Rough figures, taken from calculations and perturbed at random.

The (-2/0) CTL above the VBM that approximate HSE06 assigns to the scandium-aluminum pair (Sc_Zr–Al_Zr) in monoclinic ZrO2 (remark: the host may rearrange around Al_Zr–Sc_Zr(0)) is about 1.40 eV.
For the calcium-carbon pair (Ca_Ga–C_O) in monoclinic Ga2O3 (remark: the host may rearrange around C_O–Ca_Ga(+3); C_O–Ca_Ga(+3) may not be converged; the host may rearrange around C_O–Ca_Ga(+1)), the (+1/+3) CTL above the VBM expected from approximate PBE0 is 3.06 eV.
For the (+1/+2) CTL above the VBM for the sulfur-carbon pair (S_O–C_O) in monoclinic HfO2 (remark: a level of C_O–S_O may be missing), the approximate r2SCAN value is 1.82 eV.
In the case of the hydrogen-indium pair (H_i–In_Zn) in wurtzite ZnO, the (0/+2) CTL above the VBM from approximate PBE0 is 3.14 eV.
For the acceptor ionization energy (-1/0) of the zinc-lithium pair (Zn_Ga–Li_Ga) in wurtzite GaN (P6_3mc) (remark: the host may rearrange around Li_Ga–Zn_Ga(0)), approximate HSE06 yields about 1.1 eV.
Note that the approximate HSE06 acceptor ionization energy (-1/0) for the oxygen-aluminum pair (O_i–Al_Si) in β-Si3N4 is 0.6 eV.
For the (+1/+2) CTL above the VBM of the lanthanum-fluorine pair (La_Hf–F_O) in o-HfO2 (Pca2_1) (remark: the host may rearrange around F_O–La_Hf(+2)), approximate r2SCAN yields -0.23 eV.
[approximate HSE06] The acceptor ionization energy (-1/0) for Ti on Hf's site next to Zr on Hf's site in monoclinic HfO2 (P21/c) is 3.71 eV.
Checked the approximate r2SCAN (-1/+1) CTL above the VBM for Hf on La's site next to interstitial O in hexagonal La2O3 (P-3m1) and got about 1.00 eV.
Question: For the fluorine-aluminum pair (F_O–Al_Y) in cubic Y2O3 (Ia-3), what is the (0/+1) CTL above the VBM in approximate r2SCAN? Answer: 4.56 eV.
Based on approximate PBE0, the (0/+1) CTL above the VBM for the nitrogen-nitrogen pair (N_O–N_O) in zircon (ZrSiO4) is estimated at 2.6 eV.
As for the gallium-aluminum pair (Ga_Sn–Al_Sn) in rutile SnO2 (P4_2/mnm), the (-2/-1) CTL above the VBM with approximate r2SCAN comes out at about 0.52 eV.
The predicted (-1/+1) CTL above the VBM for the sulfur-arsenic pair (S_As–As_Ga) in zinc-blende GaAs (remark: at or just beyond a band edge in HSE06), using approximate HSE06, is about 1.5 eV.
In the case of the vacancy-carbon pair (V_N–C_Si) in beta-Si3N4 (remark: C_Si–v_N can rearrange into a lower defect), the (0/+1) CTL above the VBM from approximate r2SCAN is about 2.40 eV.
For a system consisting of Si on Hf's site next to a vacancy of Hf in HfZrO4 (Pc, an ordered alloy) (remark: Si_Hf–v_Hf(+1) can rearrange into a lower defect; the host may rearrange around Si_Hf–v_Hf(+1); a lower state of Si_Hf–v_Hf(+1) may be missing; the host may rearrange around Si_Hf–v_Hf(0)), the approximate r2SCAN (0/+1) CTL above the VBM is about 0.19 eV.
Here the (-4/-3) CTL above the VBM for C on Si's site next to a vacancy of Si in 4H-SiC (P63mc) (remark: C_Si–v_Si(-4) may not be converged; C_Si–v_Si can rearrange into a lower defect; at or just beyond a band edge in HSE06) is given by approximate r2SCAN as 2.65 eV.
